crystal  space group  system  functional  constant-volume heat capacity [MJ/(m³ K)]
Cs2BaPuO6  Pnma  for T = 300 K  ML-r2SCAN  1.82
RbSbS2  Pnma  at 300 K  ML-r²SCAN+rVV10  1.33